Properties predicted by machine learning (not first-principles results):

Calculations on Pt$_3$W/a-Al$_2$O$_3$ with ML-DFT-r2SCAN (remark: a learned potential made the glass) yield a work of separation with slabs frozen at the interface geometry of 1.47 J/m2. Calculations on amorphous Si$_{0.89}$Ta$_{0.11}$O$_{1.028}$N$_{0.685}$ with ML-DFT-r2SCAN (remark: a learned potential made the glass) yield a formation energy of -2.05 eV/atom. With ML-r2SCAN+rVV10, we obtain for cubic Cu(100) covered by orthorhombic ZrO$_2$(100) (remark: this method failed a lab check) a work of separation W$_{sep}$ of 1.36 J/m2. Calculations on Mg3Tl6Ga10Sb12Te37 (Cc) with ML-r2SCAN+rVV10 (remark: without LO-TO splitting) yield a highest Γ-point phonon frequency of 264 cm-1. Calculations on the Mg$_{0.625}$Hg$_{0.375}$Se/Al$_{0.6875}$Ga$_{0.3125}$As$_{0.25}$Sb$_{0.75}$ interface on a (110) InAs$_{0.3125}$P$_{0.6875}$ substrate with ML-HSE06 + SOC (remark: this method failed a lab check) yield a VBO (Hg$_{0.375}$Mg$_{0.625}$Se relative to Al$_{0.6875}$Ga$_{0.3125}$As$_{0.25}$Sb$_{0.75}$) of -1.39 eV. Calculations on a H interstitial in PdNiSr$_2$O$_5$ (Cmc2$_1$) with ML-DFT-HSE06 (remark: further charges may be stable) yield a (1+/0) CTL above the VBM of 1.20 eV. Calculations on amorphous Ba$_{62}$N$_{38}$ (density 2.512 g/cm³) with ML-r2SCAN+rVV10 (remark: a learned potential made the glass) yield an elastic modulus (E) of 37.9 GPa. With ML-r2SCAN+U, we obtain for Co$_2$F$_5$ (Cc) an electron band mass of 28 m_e. Calculations on bilayer TaCoS4 with ML-r2SCAN+rVV10 (remark: this method failed a lab check) yield an ideal work of separation of 0.335 J/m2. With ML-DFT-r2SCAN, we obtain for Ir$_9$SnCd$_3$La$_{19}$Sr (I4/mmm) a room-temperature resistivity of 144 uOhm cm. With ML-r2SCAN with HSE06 band edges, we obtain for c-BN(001) covered by Nb$_5$Si$_3$ (remark: this method failed a lab check) an n-type SBH of 3.18 eV. Calculations on cubic Gd$_2$Sn$_2$O$_7$(110) covered by hexagonal Ni$_3$N(0001) with ML-r2SCAN+rVV10 (remark: this method failed a lab check) yield a work of separation W$_{sep}$ of 1.31 J/m2.